Source of all values: a machine-learned model estimating the named method's output, not calculations or measurements. Some random noise has been added.

The entry for the nearest-neighbour configuration of P at a site normally held by O and the Cr_i defect in rutile SnO2 records the ML-HSE06 neutral-pair binding energy (positive when the pair is more stable than its separate neutral parts) as 3.0 eV.
Within the ML-HSE06 approximation, the defect binding energy (pair and separate parts all uncharged, positive means bound) for the S_i defect next to F substituting for O in HfO2 (Pca21) takes the value 3.63 eV.
For substitutional Y on the Mo site with a vacant Mo site as its nearest neighbour in monolayer MoS2, the neutral binding energy (referenced to the two isolated neutral defects, positive if pairing is favoured) expected from ML-HSE06 is about 0.98 eV.
ML-HSE06 | a single Hf interstitial in the first coordination shell of substitutional Hf on the Y site in bixbyite Y2O3 | neutral-pair binding energy (positive when the pair is more stable than its separate neutral parts) | -0.1 eV
In the ML-HSE06 description of an extra B atom on the monolayer as a nearest neighbour of Ba on the Mo sublattice in monolayer MoS2, the binding energy (drop in energy from two distant neutral defects to one neutral pair) is 4.9 eV.
The entry for monolayer MoTe2 with a single Ge atom replacing Te sitting right next to one vanadium atom adsorbed on the sheet (remark: all defects neutral) records the ML-HSE06 pair binding energy as 1.3 eV.
The entry for the W-on-La substitution with a single vanadium interstitial as its nearest neighbour in rhombohedral LaAlO3 records the ML-HSE06 binding energy (drop in energy from two distant neutral defects to one neutral pair) as 5.23 eV.
With ML-HSE06, the pair binding energy for the Mo_i defect and In substituting for Ce on neighbouring sites in CeO2 (remark: all defects neutral) is about 1.21 eV.
[ML-HSE06] The binding energy (energy released when two neutral defects form a neutral pair) for the Se_O substitutional defect with a single Al vacancy as its nearest neighbour in Al2O3 (R-3c) is 4.46 eV.
Based on ML-HSE06, the neutral binding energy (referenced to the two isolated neutral defects, positive if pairing is favoured) for the 1NN complex of the Ti-on-La substitution with the Mo_La substitutional defect in hexagonal La2O3 is estimated at about 0.2 eV.
